Estimated by a model fitted to DFT

crystal  symmetry  case  functional  remark  result
4H-SiC  -  one O atom in place of a host C atom immediately neighbouring a single Sc atom replacing Si  surrogate HSE06  shallow levels aren't counted  +1/0 level, VBM-referenced 2.52 eV
wurtzite GaN  -  nearest-neighbor pair of a Li atom at an interstitial site and a missing N atom  ML-predicted HSE06  shallow levels aren't counted  ε(+2/+1) measured down from the conduction band edge 0.82 eV
cubic In2O3  -  Ca_In-Zn_In pair  ML-estimated HSE06  shallow levels aren't counted  ε(0/-1) above the valence band maximum 1.35 eV
alpha-Al2O3  R-3c  Be_Al-Fe_i complex  estimated HSE06  -  reaction energy gain for Be_Al(-1) + Fe_i(+1) → Be_Al–Fe_i(0) 1.02 eV
baddeleyite-type HfO2  -  Y_Hf-N_i complex  ML-estimated HSE06  -  energy lowering upon pairing, Y_Hf(-1) + N_i(+2) → Y_Hf–N_i(+1) 0.77 eV
CoSi2  Fm-3m  Au on Si moving with a neighbouring V_Si, fluorite-type  surrogate r2SCAN  -  rate-limiting migration barrier 1.86 eV
SiGe, ordered as zinc blende (the real alloy is random)  -  complex of chromium in place of one silicon atom and an extra, interstitial hydrogen atom  surrogate HSE06  -  binding energy (positive if they attract) (Cr_Si(0) + H_i(+1) → Cr_Si–H_i(+1)) 0.52 eV
bulk 2H-WSe2  -  nearest-neighbour configuration of substitutional Ag on the W site and Mg at a site normally held by W  surrogate HSE06  -  binding energy with the Fermi level at the conduction band's bottom -0.96 eV
β-Si3N4  P63/m  Ba on Si's site next to Mg on Si's site  surrogate HSE06  -  binding energy (positive if they attract) (Ba_Si(+1) + Mg_Si(0) → Ba_Si–Mg_Si(+1)) 2.33 eV
zircon, ZrSiO4  -  Cd on Si's site next to a vacancy of O  ML-predicted HSE06  -  binding energy of the +1 complex 2.38 eV
In0.5Ga0.5As, with In and Ga in alternate (001) planes (the real alloy is mostly random)  -  B on Ga's site next to N on As's site  surrogate HSE06  -  reaction energy gain for B_Ga(0) + N_As(0) → B_Ga–N_As(0) -0.5 eV
SnO2  -  -1 state of the N interstitial, rutile  estimated r2SCAN  -  hopping barrier for long-range diffusion 1.52 eV
germanium  -  Sb at a site normally held by Ge immediately neighbouring an extra Fe atom between lattice sites  ML-HSE06  shallow levels aren't counted  transition level for +2/+1 relative to the VBM 0.18 eV
bixbyite Sc2O3  -  Y interstitial carrying total charge +3  ML-r2SCAN  -  activation energy for migration 2.11 eV
cubic CaF₂ (calcium fluoride)  Fm3̄m, No. 225  vanadium in an interstitial position adjacent to a native F interstitial  ML-HSE  -  binding energy (positive if they attract) (F_i(-1) + vanadium_i(+2) → F_i–vanadium_i(+1)) 1.3 eV
rutile GeO2  -  Ba on Ge's site next to Sb on Ge's site  surrogate HSE06  -  complex binding energy, Ba_Ge(+1) + Sb_Ge(+1) → Ba_Ge–Sb_Ge(+2) -0.03 eV